* Co3Zn (P4/mmm): ML-r2SCAN estimated band gap 0.00 eV
* LaIrRe (Pnma): ML-r2SCAN estimated band gap 0.00 eV
* Cr3Cu7 (C2/m): ML-r2SCAN estimated band gap 0.00 eV
* SiBi6Te2 (P-3m1): ML-r²SCAN+D4 estimated band gap 0.00 eV